Surrogate-model predictions:

ML-r2SCAN with HSE06 band edges predicts that Au5Sn on top of 6H-SiC(000-1) (remark: this method failed a lab check) has a Schottky barrier Φn of 0.98 eV. ML-r2SCAN predicts that a (12-1) slab of MgMnCu12Rh2 intermetallic [Cm] has an E_vac − EF of 4.53 eV. ML-r2SCAN+rVV10 predicts that Cs2KBr3 (cesium potassium bromide) [P-3m1] has an effective mass (holes) of 4.1 m_e. ML-r2SCAN predicts that GaS2 (gallium sulfide) [R-3m] has a bulk modulus B0 of 33.6 GPa. ML-r2SCAN gives amorphous Si63Y25Ti12 oxide (remark: a learned potential made the glass) a formation energy per atom of -3.16 eV per atom. ML-r2SCAN gives amorphous Fe43B44H8Te5 (remark: a learned potential made the glass) a formation energy per atom of 0.08 eV per atom. ML-r2SCAN+rVV10 gives dilute-limit Sc incorporation in Te [R-3m] a ΔH_sol (elemental solute reference) of -2.74 eV. ML-r2SCAN gives the O impurity in Al at T = 400 K a free energy of grain boundary segregation of -0.37 eV. ML-r2SCAN gives largely disordered TcZr/a-Al2O3 (remark: a learned potential made the glass) a rigid work of separation of 3.83 J/m2. ML-r2SCAN gives Al1 Cu6 Mn1 Ru1 Ti1 Zn6 [P-6m2] an enthalpy of formation of -0.14 eV per atom. ML-r2SCAN+rVV10 gives single-layer MoSe2 in contact with In(001) an unrelaxed W_sep of 0.41 J/m2. ML-r2SCAN gives V9Co2Ni6Rh [P-6m2] a predicted electronic band gap of 0.00 eV. ML-r2SCAN+rVV10 gives amorphous B55Si23K22 oxide (remark: a learned potential made the glass) a formation energy per atom of -2.62 eV per atom. ML-r2SCAN+rVV10 gives amorphous Si42Ga14Te44 (remark: a learned potential made the glass) a Young's modulus of elasticity of 37.4 GPa. ML-r2SCAN predicts that Au1 Br4 Li1 O12 [C2] has a conduction-band effective mass of 9.6 m_e. ML-r2SCAN+rVV10 with HSE06 band edges predicts that Nb(Mo) in Mo1 S2 Se2 W1 [P-6m2] (in the growth environment that most promotes this defect) (remark: further charges may be stable) has a midgap formation energy of -0.24 eV. ML-r2SCAN gives VCuZn4 intermetallic [Immm] an enthalpy of formation of -0.06 eV per atom. ML-HSE06 predicts that F1 Lu1 O3 Ti1 [C2/m] (remark: without LO-TO splitting) has a highest-frequency Γ mode without LO–TO splitting of 818 1/cm. ML-r2SCAN+rVV10 predicts that F-43m GaN(110) with a F-43m LiAlGe(110) overlayer (remark: this method failed a lab check) has an interfacial work of separation of 1.73 J/m2. ML-r2SCAN gives TiTaCu2Si4 (titanium tantalum copper silicide) [P4mm] an unscreened plasma frequency of 2.99 eV. ML-r2SCANh predicts that Mn12As3NTe6 [Cm] has an εs of 14.5. ML-HSE06 gives Ag3 La6 Lu2 Sc1 Se15 [Fdd2] a predicted electronic band gap of 2.11 eV. ML-r2SCAN gives ScB2 on top of α-Ga2O3(0001) an interfacial energy of -3.36 J/m2. ML-HSE06 predicts that Ga4In3AlS8 (gallium indium aluminum sulfide) [Cm] has a predicted electronic band gap of 1.86 eV.